Estimated by a model fitted to DFT

formula, functional, remark, result
post-perovskite CaPtO3 (110) deposited on cubic Cs2PtCl6 (110), ML-estimated r²SCAN+rVV10, -, separation work 0.78 J/m^2
CsCl-type TiRe (111) deposited on CsCl-type TiTc (110), ML-estimated r²SCAN+rVV10, -, separation work 5.03 J/m^2
tetragonal FePt (001) deposited on monoclinic YTaO4 (001), ML-estimated r²SCAN+rVV10, this method failed a lab check: work of separation, separation work 1.8 J/m^2
orthorhombic YGe3 (001) deposited on hexagonal WC (10-10), ML-estimated r²SCAN+rVV10, -, separation work 2.8 J/m^2
zinc-blende BN (100) deposited on t-ZrO2 (001), ML-estimated r²SCAN+rVV10, -, separation work 4.45 J/m^2
tetragonal WO3 (001) deposited on monoclinic AlGa3N4 (010) [wurtzite (11-20)], ML-estimated r²SCAN+rVV10, -, separation work 0.96 J/m^2
cubic NiMnSb (110) deposited on cubic CoSi2 (110), ML-estimated r²SCAN+rVV10, -, separation work 2.8 J/m^2
γ-Ni (110) deposited on monoclinic As2Te3 (100), ML-estimated r²SCAN+rVV10, this method failed a lab check: work of separation, separation work 2.5 J/m^2
P-3m1 Co2AlSi2(0001) on Pbam Pb3O4(110), ML-estimated r²SCAN+rVV10, this method failed a lab check: work of separation, separation work 1.06 J/m^2
hexagonal TaB2 (10-12) deposited on L12 NbRh3 (100), ML-estimated r²SCAN+rVV10, -, separation work 4.74 J/m^2
MgCu2-type NdPt2 (110) deposited on CsCl-type TbMg (110), ML-estimated r²SCAN+rVV10, -, separation work 2.91 J/m^2
TaN (10-10) [P-62m] deposited on orthorhombic YGe (010), ML-estimated r²SCAN+rVV10, -, separation work 3.33 J/m^2
Ru (0001) deposited on B-terminated ScB2 (0001) (aluminium diboride structure), ML-estimated r²SCAN+rVV10, "this method has passed no lab check, and failed one on pairs that react", ideal work of separation (W_sep) 5.86 J/m^2
P213 CoSi(110) on Cc Cu2GeS3(010), ML-estimated r²SCAN+rVV10, this method failed a lab check: work of separation, separation work 1.36 J/m^2
tetragonal Si3Ge (110) [diamond structure (100)] deposited on tetragonal LaCuOSe (102), ML-estimated r²SCAN+rVV10, -, separation work 0.83 J/m^2
Cmcm ZrSi2(010) on Fm-3m Co2MnAl(100), ML-estimated r²SCAN+rVV10, -, separation work 4.14 J/m^2